ML-r²SCAN+rVV10 predicts that a Cu(110)/ThOTe(001) junction, fit 2 has a shortest distance across the interface of 2.55 Å.
ML-r²SCAN+rVV10 predicts that YAuBi (P63/mmc) has a largest intraband plasma frequency of 1.65 eV.
ML-r2SCAN meta-GGA gives a CaYCuO3(010) slab (Cmcm, no. 63) an occupied surface-state level above the bulk VBM of 0.317 eV.
ML-r2SCAN meta-GGA predicts that Ti4SnC2P (P-6m2, no. 187) has a stiffness coefficient c33 of 319 GPa.
ML-r2SCAN meta-GGA gives YTiCu4Si4 (P4/mmm, no. 123) a 550 nm reflectance of 51.2 %.
ML-r2SCAN meta-GGA gives Mg2Al3Ba (R-3m, no. 166) an Im ε_inter at ħω = 5 eV of 2.88.
ML-r2SCAN meta-GGA predicts that Co9Al (P4/m, no. 83) has a magnetic ordering temperature in the mean-field approximation of 1484 K.
ML-r2SCAN meta-GGA predicts that YAgSeTe (P2_1, no. 4) (temperature: 300 K) has a median free path of the heat carriers of 23.1 nm.